# Machine-learning estimates for possibly hypothetical materials (not first-principles results)

La₃YGeS₇ (space group P6₃) was studied in ML-r²SCAN, where its polaron mass for electrons equals 1.37 m_e.